Surrogate-model predictions

Calculations on the 1NN complex of Li on the Si sublattice with the Sn-on-Si substitution in β-Si3N4 with ML-HSE06 yield a reaction energy gain for Li_Si(-1) + Sn_Si(0) → Li_Si–Sn_Si(-1) of 0.48 eV.